{"compound": "rhombohedral F6Fe2MgO6S2", "space_group": "R-3, rhombohedral", "method": "ML-r²SCAN+rVV10", "electron band mass [m_e]": 27.4}
{"compound": "monoclinic B2NdPd3", "space_group": "C2/m, monoclinic", "method": "ML-r2SCAN meta-GGA", "bulk modulus K [GPa]": 157}